PdSnSe$_3$ (palladium tin selenide) in C2/m, #12 was studied in ML-r2SCAN+rVV10, where its vibrational free energy F$_{vib}$ at T = 1000 K equals -449 meV atom⁻¹.

Within ML-r2SCAN+rVV10, CsCu2IAtCl in P21/m is found to have an effective hole mass for density of states calculations of 3.3 m_0.

YHf$_2$Zr$_4$AlN$_2$ in P4/mmm, #123 was studied in ML-DFT (r2SCAN), where its imaginary part of the interband dielectric function at 0.75 eV equals 38.

Within ML-hybrid DFT (HSE06), V$_4$Re$_2$Si$_4$O$_{25}$ in P$\bar{1}$, #2 is found to have an estimated min. direct gap (incl. SOC) of 3.3 eV.

Within ML-r2SCAN+rVV10, TeF$_4$ (tellurium tetrafluoride) in P2$_1$2$_1$2$_1$, #19 is found to have a negative ratio of transverse to axial strain of 0.25.

Within ML-DFT (r2SCAN), Sr$_4$Zn$_3$Ge (strontium zinc germanide) in Pmm2, #25 (remark: probably metallic, and in good metals electrons carry most of the heat) is found to have a minimal lattice thermal conductivity (k$_{min}$) of 0.42 W/(m K).

Within ML-r2SCAN with HSE06 band edges, the H interstitial in CuBSeS in Cc, #9 (in the growth that favours it most) (remark: further charges may be stable) is found to have a formation energy (charge -1, Fermi level at VBM) of 2.8 eV.

Sr$_3$Sn$_2$C$_2$ (strontium tin carbide) in P2$_1$/m, #11 was studied in ML-r2SCAN+rVV10, where its N(E$_F$) including spin-orbit coupling equals 0.28 per eV per atom.

Tl6Ti2O7 in C2/m (at 300 K) was studied in ML-DFT (r2SCAN), where its lattice thermal conductivity of a polycrystal with 100 nm grains equals 0.6 W/(m K).

Within ML-HSE06 + spin-orbit coupling, an Al$_{0.25}$Ga$_{0.75}$As$_{0.6875}$P$_{0.3125}$/AlP$_{0.1875}$As$_{0.8125}$ heterostructure, pseudomorphic on GaAs(001) is found to have an estimated bandgap of Al$_{0.25}$Ga$_{0.75}$As$_{0.6875}$P$_{0.3125}$ of 1.8 eV.

La$_2$ZnCo$_2$SiGeIr$_2$ in P$\bar{4}$m2, #115 was studied in ML-DFT (r2SCAN), where its opaque-surface solar absorptance α$_{sol}$ equals 45 %.

Within ML-r2SCAN + spin-orbit coupling, HgPtS$_6$ (mercury platinum sulfide) in P$\bar{1}$, #2 is found to have a spin-splitting energy ΔE (VB) of 0.0 meV.

Within ML-r2SCAN+rVV10, RbKRa4O5 in P2/m is found to have a cohesive energy (E$_{coh}$) of 4.3 eV atom⁻¹.

Within ML-DFT (r2SCAN), RuSi$_2$Se$_4$ in Pbam, #55 is found to have a negative ratio of transverse to axial strain of 0.24.

RaTaSb3 in Pm-3m was studied in ML-r2SCANh, where its ρ equals 8.2 g/cm³.

Within ML-r2SCAN + spin-orbit coupling, Na$_3$InY$_2$O$_6$ (sodium indium yttrium oxide) in C2/m, #12 is found to have a VB spin-splitting coefficient α of 0.000 eV Å.